Ti3Mn on HfO2 / ML-DFT-r2SCAN (remark: a learned potential made the glass) / work of separation W_sep without relaxation: 3.86 J m⁻²
crystalline Zr3Mo on HfO2, with 7 interfacial O atoms per nm² / ML-DFT-r2SCAN (remark: a learned potential made the glass) / work of separation W_sep without relaxation: 3.17 J m⁻²
Pb3Pt on HfO2 / ML-DFT-r2SCAN (remark: a learned potential made the glass) / work of separation W_sep without relaxation: 0.25 J m⁻²
crystalline Zr3MoC4 on amorphous ZrO2 with 2 O/nm² between them / ML-DFT-r2SCAN (remark: a learned potential made the glass) / work of separation W_sep without relaxation: 4.08 J m⁻²
crystalline Mo3Au on HfSiO4 / ML-DFT-r2SCAN (remark: a learned potential made the glass) / work of separation W_sep without relaxation: 1.46 J m⁻²
crystalline Zr3AlC4 on Al2O3, with 2 interfacial O atoms per nm² / ML-DFT-r2SCAN (remark: a learned potential made the glass) / work of separation W_sep without relaxation: 3.01 J m⁻²
crystalline HfN on HfO2 / ML-DFT-r2SCAN (remark: a learned potential made the glass) / work of separation W_sep without relaxation: 2.78 J m⁻²
largely disordered Os3Lu on Al2O3, with 4.5 interfacial O atoms per nm² / ML-DFT-r2SCAN (remark: a learned potential made the glass) / work of separation W_sep without relaxation: 3.18 J m⁻²
largely disordered Zr3Tc on Al2O3 / ML-DFT-r2SCAN (remark: a learned potential made the glass) / work of separation W_sep without relaxation: 3.93 J m⁻²
Pt3Co on HfO2 / ML-DFT-r2SCAN (remark: a learned potential made the glass) / work of separation W_sep without relaxation: 1.67 J m⁻²
La3W on amorphous SiO2 / ML-DFT-r2SCAN (remark: a learned potential made the glass) / work of separation W_sep without relaxation: 2.62 J m⁻²
crystalline Ru3Ti on HfSiO4, with 4.5 interfacial O atoms per nm² / ML-DFT-r2SCAN (remark: a learned potential made the glass) / work of separation W_sep without relaxation: 1.87 J m⁻²
crystalline AlW on Al2O3, with 4.5 interfacial O atoms per nm² / ML-DFT-r2SCAN (remark: a learned potential made the glass) / work of separation W_sep without relaxation: 2.33 J m⁻²
crystalline Zr3TiN4 on Al2O3, with 4.5 interfacial O atoms per nm² / ML-DFT-r2SCAN (remark: a learned potential made the glass) / work of separation W_sep without relaxation: 4.34 J m⁻²
largely disordered ReY on HfO2, with 4.5 interfacial O atoms per nm² / ML-DFT-r2SCAN (remark: a learned potential made the glass) / work of separation W_sep without relaxation: 3.91 J m⁻²
ScTi on Al2O3, with 7 interfacial O atoms per nm² / ML-DFT-r2SCAN (remark: a learned potential made the glass) / work of separation W_sep without relaxation: 2.71 J m⁻²
crystalline Re3Pt on amorphous Al2O3 with 2 O/nm² between them / ML-DFT-r2SCAN (remark: a learned potential made the glass) / work of separation W_sep without relaxation: 1.59 J m⁻²
crystalline PdC on ZrO2 / ML-DFT-r2SCAN (remark: a learned potential made the glass) / work of separation W_sep without relaxation: 1.76 J m⁻²
largely disordered AlHf on amorphous ZrO2 with 7 O/nm² between them / ML-DFT-r2SCAN (remark: a learned potential made the glass) / work of separation W_sep without relaxation: 3.36 J m⁻²
Mg3Au on amorphous HfO2 / ML-DFT-r2SCAN (remark: a learned potential made the glass) / work of separation W_sep without relaxation: 1.98 J m⁻²
Mg3La on Al2O3 / ML-DFT-r2SCAN (remark: a learned potential made the glass) / work of separation W_sep without relaxation: 2.00 J m⁻²
crystalline NbW on amorphous HfO2 with 2 O/nm² between them / ML-DFT-r2SCAN (remark: a learned potential made the glass) / work of separation W_sep without relaxation: 3.14 J m⁻²
largely disordered RuSr on amorphous Al2O3 / ML-DFT-r2SCAN (remark: a learned potential made the glass) / work of separation W_sep without relaxation: 3.16 J m⁻²
Ta3Si on HfSiO4, with 4.5 interfacial O atoms per nm² / ML-DFT-r2SCAN (remark: a learned potential made the glass) / work of separation W_sep without relaxation: 1.83 J m⁻²